Surrogate-model predictions

estimated HSE06 predicts that one Mn atom in an interstitial position paired with Sr on the Al sublattice at nearest-neighbour distance in wurtzite AlN (remark: shallow levels aren't counted) has a transition level for 0/-1 relative to the VBM of 3.94 eV.
estimated DFT (r2SCAN) gives vanadium diffusing interstitially in cubic CdTe (space group F-43m) (zinc-blende, singly positive) a migration barrier of 0.78 eV.
ML-predicted HSE06 predicts that Li occupying one Zr site next to an empty Zr lattice site in m-ZrO2 (remark: shallow levels aren't counted) has a transition level for -3/-5 relative to the VBM of 2.43 eV.
ML-r2SCAN gives the +3 state of diffusing Y interstitials in GaAs (space group F-43m) (zinc-blende) a rate-limiting migration barrier of 1.73 eV.
ML-HSE06 gives a complex of Zn on the C sublattice and a single Ag atom replacing Si at nearest-neighbour separation in 4H-SiC (space group P63mc) a binding energy (positive if they attract) (Ag_Si(-1) + Zn_C(0) → Ag_Si–Zn_C(-1)) of 2.16 eV.
surrogate HSE06 gives the O_Zr-V_Hf pair in HfZrO4 (space group Pc) (an ordered alloy) an energy lowering upon pairing, O_Zr(0) + v_Hf(-2) → O_Zr–v_Hf(-2) of 1.5 eV.
ML-HSE06 gives the Ni_i defect immediately neighbouring an extra Cu atom between lattice sites in alpha-BeO (remark: shallow levels aren't counted) a transition level above valence band (+2/+1) of 3.87 eV.
ML-HSE06 predicts that the Li_Ge-Zn_Ge complex in rutile GeO2 has a defect-pair binding energy for Li_Ge(-1) + Zn_Ge(-1) → Li_Ge–Zn_Ge(-2) of 0.76 eV.
ML-estimated HSE06 gives N on B's site next to interstitial Li in hexagonal BN a binding energy (positive if they attract) (N_B(0) + Li_i(0) → N_B–Li_i(0)) of 2.69 eV.
ML-HSE06 predicts that Se on the O sublattice paired with a single I atom replacing O at nearest-neighbour distance in HfO2 (space group Pca21) (remark: shallow levels aren't counted) has a +7/+5 thermodynamic level below the CBM of 5.6 eV.
ML-HSE06 gives the nearest-neighbour configuration of C at an interstitial site and the Na-on-Zn substitution in wurtzite ZnO (space group P63mc) a E_B (neutral) of 2.74 eV.
estimated HSE06 predicts that substitutional Pd on the Si site paired with substitutional C on the Si site at nearest-neighbour distance in silicon has a binding energy evaluated at mid-gap of 0.62 eV.